Estimated by a model fitted to DFT

monoclinic hafnium oxide (space group P21/c, #14), B_Hf-In_Hf
functional: ML-predicted HSE
binding energy for (B_Hf-In_Hf)⁰ from B_Hf⁺ + In_Hf⁻ (isolated defects minus complex): 1.26 eV

gallium nitride, Hf_Ga-Zn_Ga
functional: estimated HSE
binding energy for (Hf_Ga-Zn_Ga)⁰ from Hf_Ga⁺ + Zn_Ga⁻ (isolated defects minus complex): 0.57 eV

zinc telluride, Ru diffusing interstitially, singly positive
functional: estimated HSE
migration barrier: 0.87 eV

GaAs (space group F-43m), C migration by the vacancy mechanism, zinc-blende, on As's site, paired with a vacancy of As, charge +2
functional: ML-predicted r²SCAN
migration barrier: 2.3 eV

zinc oxide, Sr_Zn-Na_i
functional: ML-predicted HSE
binding energy for neutral defects (isolated defects minus complex): 0.09 eV

wurtzite beryllium oxide (space group P63mc, #186), Ga diffusing interstitially, triply positive
functional: ML-predicted r²SCAN
migration barrier: 1.55 eV

Si (space group Fd-3m), Y migration by the vacancy mechanism, diamond-cubic, on Si's site, paired with a vacancy of Si, charge +1
functional: ML-estimated r²SCAN
migration barrier: 2.53 eV

HZO (space group Pc, #7), Sb_Hf-V_Zr, an ordered alloy
functional: ML-predicted HSE
remark: shallow levels aren't counted
transition level (−/3−) above Ev: 1.72 eV

hexagonal La2O3 (space group P-3m1), Y on La's site next to interstitial Li
functional: ML-predicted HSE
binding energy for EF at the CBM (isolated defects minus complex): 0.03 eV

monoclinic zirconia (space group P21/c, #14), Ba_Zr-Fe_i
functional: estimated HSE
remark: shallow levels aren't counted
double acceptor level (−/2−) above Ev: 4.13 eV

rutile tin dioxide (space group P42/mnm, #136), W diffusing interstitially, net charge +4
functional: ML-predicted HSE
migration barrier: 1.46 eV

alpha-tin monoxide (space group P4/nmm, #129), Sc_Sn-Y_Sn
functional: ML-estimated HSE
binding energy for EF at midgap (isolated defects minus complex): 0.32 eV

4H-silicon carbide (space group P63mc, #186), As_Si-O_Si
functional: estimated HSE
remark: shallow levels aren't counted
triple donor level (3+/2+) above Ev: 0.1 eV

h-boron nitride (space group P63/mmc, #194), O_N-Co_i
functional: estimated HSE
remark: shallow levels aren't counted
triple donor level (3+/2+) above Ev: 0.2 eV

cadmium telluride, Zr diffusing interstitially, doubly positive
functional: ML-predicted HSE
migration barrier: 1.31 eV

aluminum nitride, As_N-Mn_i
functional: ML-HSE
remark: shallow levels aren't counted
acceptor level (0/−) above Ev: 5.43 eV

zinc selenide, C_Se-Mg_Zn
functional: surrogate HSE
remark: shallow levels aren't counted
double acceptor level (−/2−) above Ev: 1.18 eV

zinc blende SiGe (space group F-43m, #216), Cu_i-O_i, an ordered alloy
functional: ML-estimated HSE
remark: shallow levels aren't counted
transition level (+/−) above Ev: 1 eV

ceria (CeO2) (space group Fm-3m, #225), B_Ce-F_i
functional: estimated HSE
remark: shallow levels aren't counted
double donor level (2+/+) above Ev: 0.47 eV

2H-tungsten diselenide, F_i-H_i
functional: ML-HSE
binding energy for neutral defects (isolated defects minus complex): 1.93 eV

IGZO (space group P2/m, #10), Be_In-Ta_Zn, an ordered alloy
functional: ML-HSE
binding energy for (Be_In-Ta_Zn)⁺ from Be_In⁻ + Ta_Zn²⁺ (isolated defects minus complex): 0.87 eV

low quartz (silica), Cu_Si-F_i
functional: estimated HSE
remark: shallow levels aren't counted
donor level (+/0) above Ev: 0.63 eV

ZrSiO4 (space group I41/amd), F on O's site next to In on Si's site
functional: ML-HSE
binding energy for (F_O-In_Si)⁰ from F_O⁺ + In_Si⁻ (isolated defects minus complex): 0.98 eV

gallium phosphide, Be_Ga-V_P
functional: ML-HSE
binding energy for neutral defects (isolated defects minus complex): 2.13 eV